Calculated results with some random noise added

Within approximate HSE06, a Co atom at an interstitial site beside Zn substituting for Si in diamond cubic Si (Fd-3m) is found to have a E_C − ε(+1/0) of 0.94 eV. A Cl_C substitution next to a H atom at an interstitial site in 4H-SiC was studied in approximate HSE06, where its binding energy evaluated at the conduction band's bottom equals 0.76 eV. An extra H atom between lattice sites in the first coordination shell of H at an interstitial site in cubic Y2O3 (Ia-3) was studied in approximate HSE06, where its neutral-state association energy equals 4.17 eV. The first-neighbour pair formed by substitutional Sr on the Hf site and a single Al atom replacing Hf in HfZrO4 (Pc) (an ordered alloy) was studied in approximate HSE06, where its binding energy at E_F = mid-gap equals -0.07 eV. A complex of C on the O site and Hf on the Si site in low quartz (SiO2) was studied in approximate HSE06, where its binding energy when E_F lies at mid-gap equals -0.57 eV. Within approximate HSE06, the nearest-neighbour configuration of one N atom in place of a host O atom and a single N atom replacing O in hafnon, HfSiO4 is found to have a neutral complex dissociation energy of 0.8 eV. Within approximate HSE06, the -2 state of the Be_Zn–V_Zn complex in ZnSe (F-43m) (zinc-blende) is found to have a migration enthalpy (in all three dimensions) of 1.93 eV. Migration of interstitial K in SiGe (F-43m) (ordered zinc-blende, charge +1) was studied in approximate HSE06, where its energy barrier for diffusion (excluding formation) (in all three dimensions) equals 1.38 eV. A nearest-neighbor pair of substitutional N on the O sublattice and a N_O substitution in monoclinic ZrO2 was studied in approximate HSE06, where its binding energy (positive if they attract) (N_O(-1) + N_O(+2) → N_O–N_O(+1)) equals 2.19 eV. Within approximate HSE06, a nearest-neighbor pair of Si replacing a C atom and S replacing a C atom in C (Fd-3m) is found to have a +1/0 thermodynamic level (from VBM) of 3.53 eV. Within approximate HSE06, Al at a site normally held by Ga and interstitial Li side by side in β-Ga2O3 is found to have a E_B (neutral) of -0.06 eV. Within approximate HSE06, a missing Hf atom beside a S atom occupying an O site in monoclinic HfO2 (P21/c) (remark: S_O–v_Hf can rearrange into a lower defect) is found to have a transition level for -2/-4 relative to the VBM of 3.82 eV. Within approximate HSE06, Ga interstitial with charge +1 in La2O3 (hexagonal) is found to have a rate-limiting migration barrier (within the (0 0 1) plane) of 1.77 eV. Within approximate HSE06, a vacancy of Ge next to interstitial F in alpha-Ge is found to have a binding energy (positive if they attract) (Fermi level at the conduction band's bottom) of 0.65 eV. The -3 state of Cu_Cd bound to a nearest-neighbour Cd vacancy in zinc-blende CdTe was studied in approximate r2SCAN (remark: The guest and the vacancy have formal charges of one sign, so they may repel, and be kept together only by the definition), where its migration energy (in all three dimensions) equals 1.21 eV. Li at a Zn site paired with a F atom at an interstitial site in InGaZnO4 (P2/m) (an ordered alloy) was studied in approximate HSE06 (remark: Li_Zn–F_i(0) can rearrange into a lower defect; Li_Zn–F_i can rearrange into a lower defect; F_i can rearrange into a lower defect), where its stabilization energy of the pair in Li_Zn(0) + F_i(0) → Li_Zn–F_i(0) equals 0.92 eV.